Surrogate-model predictions

crystal; method; remark; interfacial work of separation [J m⁻²]
boron subarsenide (0001) on scandium oxysulfide (0001); ML-estimated r2SCAN+rVV10; -; 2.08
P21/m TaS3(10-1) on P63/mmc GaSe(0001); ML-estimated r2SCAN+rVV10; this method failed a lab check: work of separation; 0.21
Pbcn V2C(010) on Cmce Ga(001); ML-estimated r2SCAN+rVV10; -; 3.27
P4/nbm BaAl2Te4(100) on R-3m Ca2AsI(10-14); ML-estimated r2SCAN+rVV10; -; 0.32
Pnma BaH2(100) on P-3m1 La2O2S(01-11); ML-estimated r2SCAN+rVV10; -; 0.97
cubic carbon(100) on LiTa3O8(110); ML-estimated r2SCAN+rVV10; -; 1.26
rhodium monotelluride (10-10) on thallium iodide (111); ML-estimated r2SCAN+rVV10; this method failed a lab check: work of separation; 0.29
I4/m Ti4O5(100) on I-4 BPO4(100); ML-estimated r2SCAN+rVV10; this method failed a lab check: work of separation; 1.76
bcc tungsten(110) on hexagonal cadmium sulfide (10-10); ML-estimated r2SCAN+rVV10; this method failed a lab check: work of separation; 1.97
trigonal silica(10-10) on yttrium tantalate (001); ML-estimated r2SCAN+rVV10; -; 3.36
YNi2(100) on CaMgC2O6(10-14); ML-estimated r2SCAN+rVV10; this method failed a lab check: work of separation; 0.91
tantalum hemicarbide (01-11) on InGaAs2(001) [zincblende (100)]; ML-estimated r2SCAN+rVV10; this method failed a lab check: work of separation; 1.93
B13C2(01-12) on iridium monosilicide (011); ML-estimated r2SCAN+rVV10; -; 3.6
niobium phosphide (001) on zirconium nitride (100); ML-estimated r2SCAN+rVV10; -; 4.99
Ir2Si(100) on zirconium(0001); ML-estimated r2SCAN+rVV10; -; 5.85
Fddd Ag2SO4(011) on Fm-3m Ba2MgWO6(110); ML-estimated r2SCAN+rVV10; -; 0.87
cesium(100) on Ru2B3(10-11); ML-estimated r2SCAN+rVV10; -; 1.19
PtSn2(110) on NbIr(110); ML-estimated r2SCAN+rVV10; -; 3
Nb4AlC3(0001) on cobalt disilicide (110); ML-estimated r2SCAN+rVV10; -; 4.52
LaPd3(100) on β-W(110); ML-estimated r2SCAN+rVV10; -; 4.36
SrNbO3(101) on LaMg(100); ML-estimated r2SCAN+rVV10; -; 2.89
gallium(001) on magnesium germanide (111); ML-estimated r2SCAN+rVV10; this method failed a lab check: work of separation; 1.17
BaMoO3(111) on aluminum(100); ML-estimated r2SCAN+rVV10; -; 2.65
Co2AlSi2(0001) on potassium tetrachloropalladate(II) (100); ML-estimated r2SCAN+rVV10; this method failed a lab check: work of separation; 0.28
Ru2Si(010) on rhombohedral lanthanum aluminate (10-14); ML-estimated r2SCAN+rVV10; this method failed a lab check: work of separation; 1.68
dimolybdenum nitride (100) on YZn(111); ML-estimated r2SCAN+rVV10; -; 2.82
magnesium silicon arsenide (001) on NbRuSb(100); ML-estimated r2SCAN+rVV10; -; 2.3
Pbcn W2C(010) on I-42d AgGaSe2(101); ML-estimated r2SCAN+rVV10; this method failed a lab check: work of separation; 2.43
silver selenate (001) on barium orthovanadate (0001); ML-estimated r2SCAN+rVV10; -; 0.55
Cr(110) on ThO2(111) (fluorite structure); ML-estimated r2SCAN+rVV10; this method failed a lab check: a work of adhesion's change between two substrates; 1.75
iridium(001) coating on vanadium monoboride (101); ML-estimated r2SCAN+rVV10; this method has passed no lab check, and failed one on pairs that react; 5.41
SrSn(010) on disilicon dinitride oxide (100); ML-estimated r2SCAN+rVV10; this method failed a lab check: work of separation; 2.1